Bi5V2O12 (#5) was studied in ML-r2SCAN+U and HSE06, where its max. energy harvesting FoM equals 9.18 GPa.
Within ML-r2SCAN+U and HSE06, SeP2O7 (#111) is found to have a max. energy harvesting FoM of 5.24 GPa.
AgBeInSe3 (#8) was studied in ML-r2SCAN+rVV10 and r2SCAN, where its max. energy harvesting FoM equals 0.65 GPa.
InBAsP (#122) was studied in ML-r2SCAN+rVV10 and r2SCAN, where its max. energy harvesting FoM equals 0.03 GPa.
Ca4Sb2S (I-42d) was studied in ML-r2SCAN+rVV10 and r2SCAN, where its max. energy harvesting FoM equals 1.04 GPa.
Zn3Sc2Se6 (#146) was studied in ML-r2SCAN+rVV10 and r2SCAN, where its max. energy harvesting FoM equals 0.22 GPa.
ScSn2TaO8 (#119) was studied in ML-r2SCAN meta-GGA, where its max. energy harvesting FoM equals 1.37 GPa.
Within ML-r2SCAN meta-GGA, Cu6UWTe8 (#216) is found to have a max. energy harvesting FoM of 0.09 GPa.
Within ML-r2SCAN meta-GGA, Sr2MgAsP (#143) is found to have a max. energy harvesting FoM of 1.52 GPa.
Ag2Ga2Se3S (#5) was studied in ML-r2SCAN meta-GGA, where its max. energy harvesting FoM equals 1.41 GPa.
Cd2SiAg4GeS8 (#31) was studied in ML-r2SCAN+rVV10 and r2SCAN, where its max. energy harvesting FoM equals 2.49 GPa.
Within ML-r2SCAN+rVV10 and PBEsol+U, ZnMnBi4S8 (#8) is found to have a max. energy harvesting FoM of 1.51 GPa.
MgBeSiSe4 (I-4) was studied in ML-r2SCAN+rVV10 and r2SCAN, where its max. energy harvesting FoM equals 0.47 GPa.
Al3CrO6 (Pc) was studied in ML-r2SCAN+U and HSE06, where its max. energy harvesting FoM equals 1.16 GPa.
LiAsSeS (#6) was studied in ML-r2SCAN meta-GGA, where its max. energy harvesting FoM equals 1.34 GPa.
Zn2SnSiBr4 (#82) was studied in ML-r2SCAN meta-GGA, where its max. energy harvesting FoM equals 0.72 GPa.
ScSi2NbO8 (#119) was studied in ML-r2SCAN meta-GGA, where its max. energy harvesting FoM equals 3.03 GPa.
ZnAg2SnHg4S8 (I-42m) was studied in ML-r2SCAN+rVV10 and r2SCAN, where its max. energy harvesting FoM equals 3.43 GPa.
Within ML-r2SCAN+rVV10 and PBEsol+U, ZnCoIn4S8 (Cm) is found to have a max. energy harvesting FoM of 0.42 GPa.
Sc6Te2Se2S5 (#143) was studied in ML-r2SCAN meta-GGA, where its max. energy harvesting FoM equals 0.43 GPa.
FrRbRaSrBi2 (#26) was studied in ML-r2SCAN meta-GGA, where its max. energy harvesting FoM equals 0.25 GPa.
Within ML-r2SCAN and HSE06, SrCoSO (I-42m) is found to have a max. energy harvesting FoM of 0.95 GPa.
CuAlGeS4 (I-4) was studied in ML-r2SCAN meta-GGA, where its max. energy harvesting FoM equals 0.34 GPa.
Within ML-r2SCAN+rVV10 and r2SCAN, InSbAs2F18 (#107) is found to have a max. energy harvesting FoM of 0.22 GPa.
Within ML-r2SCAN meta-GGA, MgAlGeH (#156) is found to have a max. energy harvesting FoM of 1.57 GPa.
Ba6Co5O15 (#1) was studied in ML-r2SCAN+U and HSE06, where its max. energy harvesting FoM equals 0.59 GPa.
Bi3NaSnS7 (#173) was studied in ML-r2SCAN meta-GGA, where its max. energy harvesting FoM equals 3.15 GPa.
Within ML-r2SCAN meta-GGA, Cs2CaGeO4 (#121) is found to have a max. energy harvesting FoM of 1.19 GPa.
YAgSc4S8 (R3m) was studied in ML-r2SCAN meta-GGA, where its max. energy harvesting FoM equals 0.24 GPa.
Within ML-r2SCAN+rVV10 and HSE06, MnAl6N2H4Br2 (P21) is found to have a max. energy harvesting FoM of 0.60 GPa.
Tb4YTl4AuS14 (R3m) was studied in ML-r2SCAN meta-GGA, where its max. energy harvesting FoM equals 0.77 GPa.
ScAgTe2 (#113) was studied in ML-r2SCAN+rVV10 and r2SCAN, where its max. energy harvesting FoM equals 1.21 GPa.